A fitted model's guesses for materials that may not exist (not simulated directly)

Task: estimate the ML-DFT (r2SCAN) result for W3Ru3Zn [#57].
Answer: DOS(EF) 0.581 per eV per atom

Q: What does ML-DFT (r2SCAN) give for WCrAg2Zn2Al2 [#115]?
A: The DOS(EF) is 0.285 per eV per atom.

Task: estimate the ML-DFT (r2SCAN) result for YbThTi2O7 [#5].
Answer: DOS(EF) 0.552 per eV per atom

Task: estimate the ML-DFT (r2SCAN) result for YPt2Zn3 [P6/mmm].
Answer: DOS(EF) 0.450 per eV per atom

Task: estimate the ML-DFT (r2SCAN) result for Zn7Ge [#11].
Answer: DOS(EF) 0.245 per eV per atom

Task: estimate the ML-DFT (r2SCAN) result for DyHfTi2Fe4Ag4 [#164].
Answer: DOS(EF) 0.67 per eV per atom

Task: estimate the ML-r2SCAN+rVV10 result for Ba2NiGe [R3m].
Answer: DOS(EF) 0.74 per eV per atom

Q: What does ML-DFT (r2SCAN) give for Mn6MgSi2 [#71]?
A: The DOS(EF) is 0.506 per eV per atom.